Crystal	Space group	Case	Functional	Remark	Result
antimonene monolayer/Ir(100) interface	-	-	ML-r2SCAN+rVV10 with HSE06 band edges	this method failed a lab check	n-type Schottky barrier height 1.00 eV
Cl8MnNa2Np	P2/m	-	ML-r2SCAN+U+rVV10	-	m_h 7.9 m0
LiMg2Mn4ZnCoO12	P-1	neutral Mg vacancy, Mg-rich	ML-r2SCAN+U	-	formation energy 7.02 eV
Ba8Mg2Pd	C2/m	-	ML-DFT (r2SCAN)	-	plasma frequency 1.45 eV